Machine-learning estimates, not calculations

Q: What does ML-estimated r2SCAN+rVV10 give for Nb2AlC (10-10) deposited on RuO2 (100)?
A: The ideal work of separation is 3.39 J/m².

Q: What does ML-estimated r2SCAN+rVV10 give for TaIr3 (110) deposited on ZnSiAs2 (110) (remark: this method failed a lab check: work of separation)?
A: The ideal work of separation is 3.66 J/m².

Task: estimate the ML-estimated r2SCAN+rVV10 result for c-BN (110) deposited on RbHoO2 (10-14).
Answer: ideal work of separation 0.98 J/m²

Task: estimate the ML-estimated r2SCAN+rVV10 result for Fd-3m MgCu2(100) on I4/mcm W5Si3(100).
Answer: ideal work of separation 3.34 J/m²

Task: estimate the ML-estimated r2SCAN+rVV10 result for Pnma CoB(210) on I4/mmm Ca2ZnN2(001) (remark: this method failed a lab check: work of separation).
Answer: ideal work of separation 1.32 J/m²

Q: What does ML-estimated r2SCAN+rVV10 give for Mn5Ge3 (10-10) deposited on cubic HfO2 (110) (remark: this method failed a lab check: work of separation)?
A: The ideal work of separation is 1.5 J/m².

Task: estimate the ML-estimated r2SCAN+rVV10 result for AlNbO4 (20-1) deposited on BaSb2O6 (11-20).
Answer: ideal work of separation 0.72 J/m²

Q: What does ML-estimated r2SCAN+rVV10 give for Fm-3m Cu(110) on Fm-3m BaTe(100) (remark: this method failed a lab check: work of separation)?
A: The ideal work of separation is 1.04 J/m².

Q: What does ML-estimated r2SCAN+rVV10 give for Pm-3m SrHg(100) on R-3 La4Ti3O12(0001) (remark: this method failed a lab check: work of separation)?
A: The ideal work of separation is 1.18 J/m².

Q: What does ML-estimated r2SCAN+rVV10 give for P63/mmc Tm(10-10) on P63/mmc Ru(10-10)?
A: The ideal work of separation is 4.57 J/m².

Task: estimate the ML-estimated r2SCAN+rVV10 result for Cu3Al (001) deposited on LaMg3 (100).
Answer: ideal work of separation 2.18 J/m²

Q: What does ML-estimated r2SCAN+rVV10 give for Ir (001) on HfSiO4 (100) (remark: this method failed a lab check: a work of adhesion's change between two substrates)?
A: The ideal work of separation is 1.12 J/m².

Task: estimate the ML-estimated r2SCAN+rVV10 result for Si (110) deposited on KF (100).
Answer: ideal work of separation 0.42 J/m²

Q: What does ML-estimated r2SCAN+rVV10 give for bcc W (110) deposited on ZnRh2O4 (111) (remark: this method failed a lab check: work of separation)?
A: The ideal work of separation is 3.06 J/m².

Task: estimate the ML-estimated r2SCAN+rVV10 result for P63/m PrBr3(10-10) on R-3m Bi2Te3(0001).
Answer: ideal work of separation 0.2 J/m²

Task: estimate the ML-estimated r2SCAN+rVV10 result for bcc W (110) deposited on IrP3 (110) (remark: this method failed a lab check: work of separation).
Answer: ideal work of separation 3.64 J/m²

Task: estimate the ML-estimated r2SCAN+rVV10 result for Ni2Ge (100) deposited on Mo3Ga (110).
Answer: ideal work of separation 4.16 J/m²

Task: estimate the ML-estimated r2SCAN+rVV10 result for P63/mcm Nb5N6(10-12) on R-3c Ni3C(01-12).
Answer: ideal work of separation 2.95 J/m²

Q: What does ML-estimated r2SCAN+rVV10 give for Au (100) deposited on ScAlO3 (001) (remark: this method failed a lab check: work of separation)?
A: The ideal work of separation is 0.9 J/m².

Q: What does ML-estimated r2SCAN+rVV10 give for NiTe2 (0001) deposited on MgAl2C2 (10-11) (remark: this method failed a lab check: work of separation)?
A: The ideal work of separation is 0.76 J/m².

Q: What does ML-estimated r2SCAN+rVV10 give for TaNi2 (112) deposited on LaS (100)?
A: The ideal work of separation is 2.3 J/m².

Task: estimate the ML-estimated r2SCAN+rVV10 result for Fm-3m KF(100) on F-43m NbRuSb(100).
Answer: ideal work of separation 0.5 J/m²

Task: estimate the ML-estimated r2SCAN+rVV10 result for Fm-3m NdS(100) on P4/mbm Hf3Ge2(110).
Answer: ideal work of separation 1.79 J/m²

Q: What does ML-estimated r2SCAN+rVV10 give for hexagonal NbN (10-10) deposited on TiS2 (0001) (remark: this method failed a lab check: work of separation)?
A: The ideal work of separation is 0.49 J/m².